# Predictions of a model fitted to DFT for materials that may not exist (not simulated directly)

Y-Sc-Ir compound Y2ScIr2 (C2/m, no. 12) by ML-r²SCAN => shear modulus of elasticity 32.1 GPa
glassy P37H34Zr29 (2.067 g/cm3) by ML-r2SCAN+rVV10 (remark: a learned potential made the glass) => modulus of elasticity 92 GPa